Surrogate-model predictions

| formula | theory | remark | ideal work of separation [J/m^2] |
|---|---|---|---|
| cubic LuPd (111)/monoclinic Sc₂Si₂O₇ (010) | ML-predicted r2SCAN+rVV10 | this method failed a lab check: work of separation | 2.1 |
| rock-salt KI (110)/orthorhombic PbZrO₃ (100) | ML-predicted r2SCAN+rVV10 | - | 0.39 |
| rhombohedral NaTlO₂ (101̄4)/trirutile MgSb₂O₆ (100) | ML-predicted r2SCAN+rVV10 | - | 0.43 |
| fcc Pt (100)/hexagonal Zr₅Ge₃ (101̄0) | ML-predicted r2SCAN+rVV10 | - | 5.7 |
| rhombohedral PtTe (0001)/trigonal HfTe₂ (0001) | ML-predicted r2SCAN+rVV10 | - | 0.44 |
| rhombohedral HgIn (011̄2)/cubic TaC (100) | ML-predicted r2SCAN+rVV10 | - | 1.1 |
| P63mc ZnO(10-10) on F-43m ZnS(100) | ML-predicted r2SCAN+rVV10 | - | 1.17 |
| hexagonal YB₂ (112̄0)/cubic PbTiO₃ (100) | ML-predicted r2SCAN+rVV10 | this method failed a lab check: work of separation | 2.7 |
| hexagonal WC (112̄0)/tetragonal LuPO₄ (110) | ML-predicted r2SCAN+rVV10 | this method failed a lab check: work of separation | 1.85 |
| bcc W (110)/Heusler Co₂MnGe (111) | ML-predicted r2SCAN+rVV10 | - | 5.16 |
| Fm-3m LaN(100) on F-43m ScPtSb(110) | ML-predicted r2SCAN+rVV10 | - | 1.34 |
| orthorhombic BaPd (010)/hexagonal C (0001) | ML-predicted r2SCAN+rVV10 | - | 0.55 |
| anti-ThCr2Si2-type La₂BiO₂ (101)/orthorhombic ScSi (001) | ML-predicted r2SCAN+rVV10 | - | 1.42 |
| trigonal Ag₂F (101̄0)/cubic FeRh (110) | ML-predicted r2SCAN+rVV10 | - | 2.42 |
| tetragonal ZrAl₃ (101)/body-centered tetragonal In (110) | ML-predicted r2SCAN+rVV10 | - | 1.98 |
| hexagonal Cr₂AlC (101̄0)/hexagonal WSe₂ (0001) | ML-predicted r2SCAN+rVV10 | this method failed a lab check: work of separation | 0.46 |
| D022 NbGa₃ (101)/4H-CdBr₂ (0001) [4H polytype] | ML-predicted r2SCAN+rVV10 | this method failed a lab check: work of separation | 0.29 |
| P63/mmc Cd(0001) on Pbcn W2C(111) | ML-predicted r2SCAN+rVV10 | - | 2.53 |
| W-terminated W₂B (001)–Ir (001) interface | ML-predicted r2SCAN+rVV10 | this method has passed no lab check, and failed one on pairs that react | 7.08 |
| orthorhombic V₃B₄ (112)/1T'-MoTe₂ (001) | ML-predicted r2SCAN+rVV10 | - | 0.95 |
| tetragonal Zr₅Te₄ (110)/cubic ZnSe (110) | ML-predicted r2SCAN+rVV10 | this method failed a lab check: work of separation | 0.54 |
| L21 Co₂FeAl (110)/orthorhombic BiTi₈O₇ (010) | ML-predicted r2SCAN+rVV10 | - | 2.66 |
| Im-3m Ta(110) on I-42d CuGaSe2(110) | ML-predicted r2SCAN+rVV10 | this method failed a lab check: work of separation | 2.53 |
| tetragonal NbAs (101)/trigonal La₂O₂S (011̄1) | ML-predicted r2SCAN+rVV10 | this method failed a lab check: work of separation | 1.22 |